Estimates for ideal, clean interfaces

Crystal & Theory & Remark & Work of separation [J/m²] \\
\hline
Cr(110)/β-NaFeO2-structured MgSiN2(100) & surrogate r2SCAN+rVV10 & this method failed its lab check & 2.87 \\
R-3m TlBiTe2(10-14) on I41/amd ZrSiO4(110) & surrogate r2SCAN+rVV10 & - & 0.37 \\
Nb4N5(001) (I4/m)/Na2HgO2(001) (I4/mmm) & surrogate r2SCAN+rVV10 & this method failed a lab check: work of separation & 1.04 \\
SrSnO3(010) (Pnma)/CuScO2(11-22) (P63/mmc) & surrogate r2SCAN+rVV10 & - & 2.23 \\
AlB2(0001) (P6/mmm)/Ta5N6(0001) (P63/mcm) & surrogate r2SCAN+rVV10 & - & 3.46 \\
Mo3Ga(100) (Pm-3n)/Al(111) (Fm-3m) & surrogate r2SCAN+rVV10 & - & 4.15 \\
Pd(111) (Fm-3m)/TiGa3(001) (I4/mmm) & surrogate r2SCAN+rVV10 & - & 4.23 \\
CdS(111)A (F-43m)/Na2Se(111) (Fm-3m) & surrogate r2SCAN+rVV10 & - & 0.67 \\
Li(110) (Im-3m)/Ni3S2(01-12) (R32) & surrogate r2SCAN+rVV10 & - & 2.09 \\
NiSi2(111) (Fm-3m)/Mn2Au(001) (I4/mmm) & surrogate r2SCAN+rVV10 & - & 3.09 \\
RbTbSe2(10-14) (R-3m)/Sr2Ge(010) (Pnma) & surrogate r2SCAN+rVV10 & - & 0.83 \\
LaGa2(0001) (P6/mmm)/NdCd(100) (Pm-3m) & surrogate r2SCAN+rVV10 & - & 2.51 \\
Fm-3m TbAs(100) on Pm-3m BaSnO3(100) & surrogate r2SCAN+rVV10 & this method failed a lab check: work of separation & 2.39 \\
I-42d AgGaSe2(110) on P63/mmc LaSeF(10-14) & surrogate r2SCAN+rVV10 & - & 0.66 \\
P-3m1 Ni2In3(10-10) on R-3 MnTiO3(0001) & surrogate r2SCAN+rVV10 & this method failed a lab check: work of separation & 1.4 \\
CoB(110) (Pnma)/LaRh(010) (Cmcm) & surrogate r2SCAN+rVV10 & - & 3.16 \\
P42/nmc ZrO2(100) on Immm LiC(011) & surrogate r2SCAN+rVV10 & - & 1.52 \\
Ac2O3(0001) (P-3m1)/MoTe2(0001) (P63/mmc) & surrogate r2SCAN+rVV10 & - & 0.61 \\
Pmmn CuTe(001) on R-3m NaHoS2(10-14) & surrogate r2SCAN+rVV10 & this method failed a lab check: work of separation & 0.25 \\
Pm-3m YMg(100) on Pm-3m LaMg(100) & surrogate r2SCAN+rVV10 & - & 2.2 \\
LiZnP(110) (F-43m)/CuBSe2(101) (I-42d) & surrogate r2SCAN+rVV10 & - & 1.07 \\
SnTe(110) (Fm-3m)/Ca2PI(10-14) (R-3m) & surrogate r2SCAN+rVV10 & - & 0.59 \\
Pt2B(0001) (P63/mmc)/RuP2(010) (Pnnm) & surrogate r2SCAN+rVV10 & this method failed a lab check: work of separation & 3.26 \\
R-3m LiPb(01-12) on I4/mmm Pr2O2Te(103) & surrogate r2SCAN+rVV10 & this method failed a lab check: work of separation & 0.74 \\